Rough figures, taken from calculations and perturbed at random.

As for the (Sr_La + V_O) complex in hexagonal La₂O₃ (P-3m1), the pair binding energy (> 0 is attractive) for neutral defects with approximate HSE comes out at 3.80 eV.
Approximate HSE pair binding energy (> 0 is attractive) for neutral defects for the (B_Si + B_Si) complex in β-SiC: 0.66 eV.
For the pair binding energy (> 0 is attractive) for neutral defects of Si on Ga's site next to a vacancy of In in CuAu-I ordered InGaAs2 (P-4m2, an ordered alloy) (remark: Si_Ga–v_In can rearrange into a lower defect; v_In can rearrange into a lower defect), approximate HSE yields 1.04 eV.
For the (Si_La + Oᵢ) complex in hexagonal La₂O₃, the approximate HSE pair binding energy (> 0 is attractive) for neutral defects is 2.0 eV.
For the (F_O + V_Ge) complex in tetragonal GeO₂ (remark: the host may rearrange around F_O–v_Ge(0); F_O–v_Ge can rearrange into a lower defect; v_Ge(0) can rearrange into a lower defect; the host may rearrange around v_Ge(0); v_Ge can rearrange into a lower defect), the pair binding energy (> 0 is attractive) for neutral defects at the approximate HSE level of theory is 3.73 eV.
In approximate HSE, the pair binding energy (> 0 is attractive) for neutral defects associated with Al on Ge's site next to Si on Ge's site in rutile GeO2 (P42/mnm) is 0.51 eV.
System: the (Cl_O + V_Al) complex in α-Al₂O₃ (R-3c) (remark: Cl_O–v_Al can rearrange into a lower defect; v_Al can rearrange into a lower defect); functional: approximate HSE; pair binding energy (> 0 is attractive) for neutral defects: 9.8 eV.
When the (P_Si + P_Si) complex in hafnon (HfSiO₄) is treated with approximate HSE, the pair binding energy (> 0 is attractive) for neutral defects is about 2.28 eV.
In approximate HSE, the pair binding energy (> 0 is attractive) for neutral defects associated with the (Ga_Zr + Sr_Zr) complex in monoclinic ZrO₂ (remark: the host may rearrange around Ga_Zr–Sr_Zr(0); the host may rearrange around Sr_Zr(0)) is about 1.21 eV.
The approximate HSE prediction for the pair binding energy (> 0 is attractive) for neutral defects of P on Ge's site next to Sb on Si's site in zinc-blende SiGe (F-43m, an ordered alloy) is about 0.65 eV.
